{"formula": "Sn3Sm3Sr10Cs2O11", "sg": "P-3m1", "xc": "ML-DFT (r2SCAN)", "energy of formation [eV per atom]": -2.45}
{"formula": "Rh (100)/1L-WSSe (Se side down) junction", "xc": "ML-r2SCAN+rVV10", "unrelaxed work of separation [J/m²]": 1.38}
{"formula": "GaNaRb2O3", "sg": "C2/m", "case": "neutral Vac_O, under oxygen-rich conditions", "xc": "ML-DFT (r2SCAN)", "defect formation energy [eV]": 4.40}
{"formula": "amorphous Ta0.49Ge0.36W0.15O2.395", "xc": "ML-r2SCAN+rVV10", "remark": "a learned potential made the glass", "formation energy [eV/atom]": -2.46}
{"formula": "Mo3Np2Ge4", "sg": "P2_1/c", "xc": "ML-DFT (r2SCAN)", "shear modulus [GPa]": 77}
{"formula": "YSO4Cl", "sg": "P2_1/c", "xc": "ML-DFT (r2SCAN)", "hole mass [m_e]": 2.79}
{"formula": "tetragonal Sr2TiO4 (001) with a trigonal CaMg2As2 (0001) overlayer", "xc": "ML-r2SCAN+rVV10 with HSE06 band edges", "valence offset (film less substrate) [eV]": 3.04}
{"formula": "monolayer InSe on Zr(10-10)", "xc": "ML-r2SCAN+rVV10 with HSE06 band edges", "remark": "this method failed a lab check", "electron barrier [eV]": 1.00}
{"formula": "Sb2TeS2", "sg": "Pnma", "xc": "ML-hybrid DFT (HSE06)", "estimated band gap [eV]": 0.84}
{"formula": "a-B0.9Sc0.1O1.5 in contact with GaN", "xc": "ML-r2SCAN with hybrid band edges", "remark": "a learned potential made the glass; this method failed a lab check", "electron barrier [eV]": 4.42}
{"formula": "hexagonal NbSe2 (0001)/rhombohedral MgB9N (10-11)", "xc": "ML-r2SCAN+rVV10", "remark": "this method failed a lab check", "work of separation [J/m²]": 1.26}
{"formula": "Nb2GeC", "sg": "P6_3/mmc", "xc": "ML-DFT (r2SCAN)", "resistivity at 300 K [μΩ cm]": 22.7}
{"formula": "Sr0.5Ba0.5HfO3/KNbO3 heterojunction (substrate: LaLuO3(001))", "xc": "an ML model of a dielectric-dependent hybrid + spin-orbit coupling", "remark": "this method failed a lab check", "electron barrier from the first layer into the second [eV]": -2.76}
{"formula": "Zr", "sg": "P63/mmc", "case": "dilute Ir solute", "xc": "ML-DFT (r2SCAN)", "heat of solution from its element [eV]": -0.59}
{"formula": "body-centered cubic Ta (110) contact to cubic BaO (100)", "xc": "ML-r2SCAN+rVV10 with HSE06 band edges", "remark": "this method failed a lab check", "electron barrier [eV]": -0.07}
{"formula": "tetragonal Zr3GeO8 (001)/cubic ZnGa2O4 (111)", "xc": "ML-r2SCAN+rVV10", "remark": "this method failed a lab check", "work of separation [J/m²]": 1.72}
{"formula": "amorphous La56Ga44 oxide", "xc": "ML-hybrid DFT (HSE06)", "remark": "a learned potential made the glass", "estimated gap with tail states [eV]": 4.71}
{"formula": "interface between crystalline W3Ti and a-HfO2, with 2 O/nm² at the interface", "xc": "ML-DFT (r2SCAN)", "remark": "a learned potential made the glass; this method failed a lab check", "effective work function [eV]": 3.93}
{"formula": "Ti5Po4", "sg": "I4/m", "case": "(310) surface", "xc": "ML-DFT (r2SCAN)", "work function [eV]": 3.79}
{"formula": "InTlP2Se6", "sg": "Pnna", "case": "As_Se", "xc": "ML-r2SCAN+rVV10 with HSE06 band edges", "remark": "further charges may be stable", "transition level above valence band (+1/0) [eV]": 0.62}
{"formula": "Zn", "sg": "Fd-3m", "case": "Al in dilute solid solution", "xc": "ML-DFT (r2SCAN)", "heat of solution from its element [eV]": 0.08}
{"formula": "ReO3-type ScF3 (110) with a monoclinic Cu2SiS3 (010) overlayer", "xc": "ML-r2SCAN+rVV10 with HSE06 band edges", "valence offset (film less substrate) [eV]": 5.75}
{"formula": "rhombohedral AlF3 (10-11) with a cubic AlAs (110) overlayer", "xc": "ML-r2SCAN+rVV10 with HSE06 band edges", "valence offset (film less substrate) [eV]": 6.60}
{"formula": "monoclinic La2Si2O7 (011) with a cubic InAs (100) overlayer", "xc": "ML-r2SCAN+rVV10 with HSE06 band edges", "valence offset (film less substrate) [eV]": 2.98}